La<sub>2</sub>AgSbSe<sub>4</sub>S (space group Pnma) was studied in ML-r2SCAN+rVV10, where its static k value equals 35.1.

Within ML-r2SCAN with hybrid band edges, amorphous Y<sub>0.7</sub>Hf<sub>0.3</sub>O<sub>1.65</sub> on GaN (remark: a learned potential made the glass; this method failed a lab check) is found to have an electron tunneling barrier of 1.56 eV.

Sr<sub>0.5</sub>Pb<sub>0.5</sub>Zr<sub>0.25</sub>Ge<sub>0.75</sub>O<sub>3</sub>/AgTaO<sub>3</sub>, (001) orientation, at the in-plane lattice constant of Ba<sub>0.5</sub>Sr<sub>0.5</sub>TiO<sub>3</sub> was studied in an ML model of a dielectric-dependent hybrid+SOC (remark: this method failed a lab check), where its hole barrier from Sr<sub>0.5</sub>Pb<sub>0.5</sub>Zr<sub>0.25</sub>Ge<sub>0.75</sub>O<sub>3</sub> into AgTaO<sub>3</sub> equals 0.17 eV.

Within ML-HSE, BaAlNbO5 (space group Cmce) is found to have a static k value of 20.9.

Within ML-HSE, the (100) surface of La2NbO6 (space group Pm) (from the bulk band edges) is found to have an ionization energy of 6.30 eV.

Within ML-r2SCANh, AlSbTe<sub>3</sub> (space group P2<sub>1</sub>/m) is found to have an estimated band gap of 1.05 eV.

melt-quenched amorphous S<sub>0.5</sub>Se<sub>0.22</sub>Ge<sub>0.2</sub>Te<sub>0.08</sub> was studied in ML-r²SCAN (remark: a learned potential made the glass), where its zero-frequency dielectric constant equals 7.22.

K<sub>5</sub>TiP<sub>8</sub> (space group Cmmm) was studied in ML-r2SCAN+U+rVV10, where its electron effective mass equals 3.2 m_e.

La<sub>7</sub>Sc<sub>8</sub>RhO<sub>24</sub>(100) (space group P-1) was studied in ML-r²SCAN, where its surface energy per unit area equals 1.35 J/m^2.

amorphous Si35Ti34Y31 oxide was studied in ML-r²SCAN (remark: a learned potential made the glass), where its estimated electronic gap counting tail states equals 3.31 eV.

SrSnO<sub>3</sub>/Ba<sub>x</sub>Pb<sub>1−x</sub>TiO<sub>3</sub> (x = 0.5), (001) orientation, at the in-plane lattice constant of NdScO<sub>3</sub> was studied in an ML model of a dielectric-dependent hybrid+SOC (remark: this method failed a lab check), where its hole barrier from SrSnO<sub>3</sub> into Ba<sub>0.5</sub>Pb<sub>0.5</sub>TiO<sub>3</sub> equals -1.52 eV.

Within ML-r²SCAN, SnTa<sub>4</sub>Se<sub>8</sub>(10-11) (space group P6<sub>3</sub>/mmc) is found to have a surface energy per unit area of 0.59 J/m^2.

Within ML-r2SCAN+rVV10, melt-quenched amorphous silicon titanium calcium oxynitride (Ti/(Si+Ti+Ca) = 0.22, Ca/(Si+Ti+Ca) = 0.13, N/(N+O) = 0.48) (remark: a learned potential made the glass) is found to have a tensile modulus of 134 GPa.

Within ML-GGA-PBEsol, Hf<sub>8</sub>AlH<sub>8</sub>Rh (space group P-3m1) is found to have a B<sub>0</sub> of 146 GPa.

NaBa<sub>3</sub>Ti<sub>5</sub>Ta<sub>3</sub>O<sub>21</sub>(110) (space group Cmc2<sub>1</sub>) was studied in ML-r²SCAN, where its surface energy per unit area equals 1.10 J/m^2.

Within ML-r²SCAN, a neutral Bi vacancy in AgPdBi (space group P-6m2) (Bi-rich) is found to have a formation energy E<sub>f</sub> of 0.88 eV.

Within ML-r2SCAN+rVV10, amorphous Sb31Ge14Te55 (remark: a learned potential made the glass) is found to have a tensile modulus of 22.1 GPa.

Within ML-r2SCAN+rVV10 with HSE06 band edges, a Nb<sub>2</sub>CS<sub>2</sub> contact to single-layer phosphorene (remark: this method failed a lab check) is found to have an electron injection barrier of 1.31 eV.

Na<sub>3</sub>Pb<sub>2</sub>TiSe<sub>6</sub> (space group C2/m) was studied in ML-r²SCAN, where its estimated band gap equals 0.00 eV.

BaAu2GeS4 (space group I222) was studied in ML-r2SCAN and r2SCAN+rVV10, where its static k value equals 11.6.

Ca<sub>2</sub>RhCu<sub>3</sub>(10-14) (space group R-3m) was studied in ML-r²SCAN, where its surface energy per unit area equals 1.10 J/m^2.

amorphous Sb23Te34As43 was studied in ML-r2SCAN+D3 (remark: a learned potential made the glass), where its estimated electronic band gap ignoring tail states equals 1.03 eV.

Within ML-r²SCAN, Y6Au5Zn (space group Immm) is found to have an intraband plasma frequency of 4.21 eV.

Cs<sub>2</sub>Na<sub>2</sub>PuTe<sub>4</sub> (space group C2/m) was studied in ML-r2SCAN+rVV10, where its effective mass of holes equals 1.74 m_e.

Within ML-r²SCAN, RbKPtC2 (space group P3m1) is found to have an effective mass of holes of 0.53 m_e.

I4/mmm Ba<sub>2</sub>ZrO<sub>4</sub>(001) with a P6<sub>3</sub>/mmc Co(0001) overlayer was studied in ML-r2SCAN+rVV10 (remark: this method failed a lab check), where its ideal work of separation equals 1.02 J/m^2.

ZrBH<sub>12</sub>C<sub>2</sub>N (space group P1) was studied in ML-r2SCAN+rVV10, where its effective mass of holes equals 2.50 m_e.

Within ML-HSE, an Os interstitial (Os<sub>i</sub>) in Os<sub>3</sub>Ga<sub>2</sub>Ge<sub>3</sub> (space group P-4n2) (remark: further charges may be stable) is found to have an E(1+/0) - E<sub>VBM</sub> of 0.50 eV.

Within ML-GW (G₀W₀@HSE06), Mg4Cd2S3O3 (space group I-42d) is found to have an estimated band gap of 3.95 eV.

AgAlTeS (space group Cc) was studied in ML-r2SCAN and r2SCAN+rVV10, where its electronic contribution to the dielectric constant equals 6.53.

Within ML-r²SCAN, Hf<sub>6</sub>InSn (space group P4/mmm) is found to have an intraband plasma frequency of 3.36 eV.

Within ML-r2SCAN and r2SCAN+rVV10, SrSn2AsS2O5 (space group Pccn) is found to have a static k value of 14.1.